ML-r2SCAN with HSE06's shift predicts that amorphous Ga₂₅Ti₇.₇Bi₅.₈O₆₁.₅ (remark: a learned potential made the glass; this method failed a lab check) has a predicted Tauc gap of 4.1 eV.

ML-r2SCAN with HSE06's shift gives amorphous Al₁₃.₄Ta₁₂.₁Zr₆Ti₂O₆₆.₄ (remark: a learned potential made the glass; this method failed a lab check) a predicted Tauc gap of 4.6 eV.

ML-r2SCAN with HSE06's shift gives amorphous Ti₂₂.₉Te₆.₂Ta₃.₆O₆₇.₃ (remark: a learned potential made the glass; this method failed a lab check) a predicted Tauc gap of 3.8 eV.

ML-r2SCAN with HSE06's shift predicts that amorphous Hf₁₈.₃Ga₁₆.₈Ba₁.₅O₆₃.₄ (remark: a learned potential made the glass; this method failed a lab check) has a predicted Tauc gap of 4.9 eV.

ML-r2SCAN with HSE06's shift gives amorphous La₂₆.₁Si₅.₇B₃.₈Zr₂.₇O₆₁.₇ (remark: a learned potential made the glass; this method failed a lab check) a predicted Tauc gap of 5.4 eV.

ML-r2SCAN with HSE06's shift predicts that amorphous Si59Hf27Ti14 oxide (remark: a learned potential made the glass; this method failed a lab check) has a predicted Tauc gap of 4.6 eV.

ML-r2SCAN with HSE06's shift predicts that amorphous Sb10Te7Ga9Se74 (remark: a learned potential made the glass; this method failed a lab check) has a predicted Tauc gap of 1.1 eV.

ML-r2SCAN with HSE06's shift gives amorphous As₈BSe (remark: a learned potential made the glass; this method failed a lab check) a predicted Tauc gap of 1.0 eV.

ML-r2SCAN with HSE06's shift predicts that amorphous aluminum-niobium-tellurium (7 at.% Al, 4 at.% Nb and 89 at.% Te) (remark: a learned potential made the glass; this method failed a lab check) has a predicted Tauc gap of 0.6 eV.

ML-r2SCAN with HSE06's shift predicts that amorphous Zr₁₅.₄Ti₁₄.₄P₃O₆₇.₂ (remark: a learned potential made the glass; this method failed a lab check) has a predicted Tauc gap of 4.3 eV.

ML-r2SCAN with HSE06's shift gives amorphous Al₃₃Si₄.₉B₃.₃O₄₇.₆N₁₁.₂ (remark: a learned potential made the glass; this method failed a lab check) a predicted Tauc gap of 5.3 eV.

ML-r2SCAN with HSE06's shift predicts that amorphous Bi48La26Ti15W11 oxide (remark: a learned potential made the glass; this method failed a lab check) has a predicted Tauc gap of 3.6 eV.